Estimates from a network trained on simulations for real and hypothetical materials

a-SiCaAlBOx (Si:Ca:Al:B = 46:35:10:9)
functional: ML-r²SCAN+rVV10
remark: a learned potential made the glass
Young's modulus: 69 GPa

TaSnAl in Pnma, No. 62, (210) slab
functional: ML-r²SCAN
work function: 4.3 eV

amorphous SiO2 with a Mg3Re overlayer
functional: ML-r²SCAN
remark: a learned potential made the glass; this method failed a lab check
effective work function: 3.3 eV

NaSbO3/SrSnxTi1−xO3 (x = 0.25) heterostructure (substrate: SrTiO3(001))
functional: an ML model of a dielectric-dependent hybrid+SOC
remark: this method failed a lab check
hole barrier from the first layer into the second: -0.8 eV

a-SiO2/a-HfO2 interface with SrO_x interlayer
functional: ML-r²SCAN
remark: a learned potential made the glass; this method failed a lab check; the HfO2 is largely crystalline
threshold shift: -1.15 V

KBaHfSbO6 in F-43m, No. 216
functional: ML-r²SCAN
bulk modulus: 175 GPa

amorphous Zr44Hf36Sr20 oxide
functional: ML-r²SCAN with HSE06's shift
remark: a learned potential made the glass; this method failed a lab check
predicted Tauc gap: 5.3 eV

a-ZrAlOx (Zr:Al = 75:25)
functional: ML-r²SCAN
remark: a learned potential made the glass
static dielectric constant: 20

Na4Hg3Te6Mo12Se8 in Pmm2, No. 25
functional: ML-r²SCAN+rVV10
shear modulus: 17 GPa

Y14TaC7Cl7F12 in P-1, No. 2
functional: ML-r²SCAN+rVV10
bulk modulus: 64 GPa

W3Ir on amorphous HfO2 with 2 O/nm² between them
functional: ML-r²SCAN
remark: a learned potential made the glass; this method failed a lab check
effective work function: 4.2 eV

TbPdGa in Pnma, No. 62
functional: ML-r²SCAN
phonon-limited resistivity at 300 K: 47 μΩ cm

NaAl4Hf3Re4O27 in Pmc2_1, No. 26, (010) slab
functional: ML-r²SCAN
surface energy: 0.8 J/m²

Sr2LaInTe5 in Cmc2_1, No. 36, (100) slab
functional: ML-r²SCAN+rVV10
surface energy: 0.7 J/m²

P4_2/mnm RuO2 (100) on top of Pnma NaMgF3 (001)
functional: ML-r²SCAN+rVV10
remark: this method failed a lab check
work of separation: 1.6 J/m²

double-layer MgGa2Se4
functional: ML-r²SCAN+rVV10
remark: this method failed a lab check
work of separation: 0.25 J/m²